Compound, Space group, System, Theory, Remark, Result
a-Bi₀.₅₄Sr₀.₄₁Al₀.₀₅O₀.₆₆₁N₀.₄₂₃, -, -, ML-r2SCAN+rVV10, a learned potential made the glass, Young's modulus E 41 GPa
Ca₆OSi₂, Fm-3m, -, ML-DFT-r2SCAN, -, ε_elec from r2SCAN 15
NiAl(110) on Si-terminated W5Si3-structured Mo₅Si₃(110), -, -, ML-r2SCAN+rVV10, this method failed a lab check, interface separation energy 3.0 J/m²
cubic CaO(100)/Sc₃BiO₃(20-1) (C2/m) heterojunction, -, -, ML-r2SCAN+rVV10 with HSE06 band edges, -, ΔE_v (CaO relative to Sc₃BiO₃) -4.1 eV
CuNY₃, Pnma, "neutral nitrogen vacancy defect (VN), under nitrogen-rich conditions", ML-DFT-r2SCAN, -, energy of formation 4.2 eV
O₁₂Pd₂TeW₃, P31c, "Te–W exchange defect, charge: 0", ML-DFT-r2SCAN, -, E_f (close antisite pair) 1.8 eV
Mo(110) on BN(110) (zinc blende type), -, -, ML-r2SCAN+rVV10 with HSE06 band edges, -, Schottky barrier to the conduction band 3.2 eV
AlMnSi₂, Cmcm, -, ML-DFT-r2SCAN, -, modulus of rigidity 121 GPa
Au₂Pb/3C-SiC(110) Schottky junction, -, -, ML-r2SCAN with HSE06 band edges, this method failed a lab check, Schottky barrier to the conduction band 0.5 eV
Y₀.₇B₀.₃O₁.₅/Si gate stack, -, -, ML-r2SCAN with hybrid band edges, a learned potential made the glass; this method failed a lab check, conduction band offset (Y₀.₇B₀.₃O₁.₅ minus Si) 2.1 eV
CaGaGdRh, Amm2, -, ML-DFT-r2SCAN, -, ΔE_f -0.6 eV/atom
InSe(0001) (P6₃/mmc)/TiO₂(101) (I4₁/amd) heterojunction, -, -, ML-r2SCAN+rVV10 with HSE06 band edges, -, ΔE_v (InSe relative to TiO₂) 2.8 eV
a-As₃₆Ga₃₂Se₃₂, -, -, ML-r2SCAN+rVV10, a learned potential made the glass, mass density (ρ) 4.9 g/cc
B₆Mo₁₂Ti, R-3m, -, ML-DFT-r2SCAN, -, bulk modulus 279 GPa
Ba5OSe4, R-3m, -, ML-r2SCAN+rVV10, -, bulk modulus 44 GPa
amorphous Ta28Te37Se35, -, -, ML-r2SCAN+rVV10, a learned potential made the glass, energy of formation -0.5 eV/atom
β-Ga₂O₃/β-AlGaO₃ heterojunction on β-Al₁.₅Ga₀.₅O₃(001), -, -, an ML model of a dielectric-dependent hybrid + SOC, this method failed a lab check, ΔE_v (β-Ga₂O₃ relative to β-AlGaO₃) 0.1 eV
monolayer BiOI on VTe2, -, -, ML-r2SCAN+rVV10 with HSE06 band edges, this method failed a lab check, Schottky barrier to the conduction band 0.0 eV
As₂BaTh, R-3m, -, ML-DFT-r2SCAN, -, high-frequency relative permittivity 12
F₈Sr₂Th, I4/mmm, -, ML-DFT-r2SCAN, -, conduction-band effective mass 9 mₑ
CePd2V8, C2/m, -, ML-DFT-r2SCAN, -, estimated band gap 0.0 eV
O₃SnTc, Pnma, evaluated at temperature T = 300 K, ML-DFT-r2SCAN, -, lattice contribution to thermal conductivity in the isotopically pure limit 2.9 W/m·K
Mg₂Pt₄Si, P4/mmm, -, ML-DFT-r2SCAN, -, bulk modulus 170 GPa
In₀.₈₁₂₅Ga₀.₁₈₇₅As/In₀.₁₂₅Al₀.₆₂₅Ga₀.₂₅As heterojunction on Zn₀.₁₂₅Cd₀.₈₇₅Se(001), -, -, ML-HSE06 + SOC, this method failed a lab check, ΔE_v (In₀.₈₁₂₅Ga₀.₁₈₇₅As relative to In₀.₁₂₅Al₀.₆₂₅Ga₀.₂₅As) 0.1 eV